Estimates, from a fitted model

For each compound: ML-estimated E_g [eV]; ML-estimated thermal conductivity [W/(m K)]; ML-estimated compression modulus [GPa]; ML-estimated Vickers hardness [HV]; ML-estimated volume per atom [Å³]
Al0.9In0.1Se: 2.36, 3.8, 32, 200, 24.8
Nd0.81Pr0.19ZnAsO: 1.69, 2.3, 90, 544, 18.34
CsLaZnS3: 3.54, 0.9, 27, 200, 28.8
BaSiGa2Se6: 2.82, 0.65, 40, 430, 26.1
AlCsS2: 4.70, 1.5, 21, 140, 29.9
Hg3AsS4Br0.95Cl0.05: 2.42, 0.43, 31, 90, 24.5
NaGeAs2S10: 2.44, 1.3, 18, 140, 24.5
SrIr4In1.96Sn0.04Ge4 (I-42m): 0.23, 2.8, 140, 738, 18.96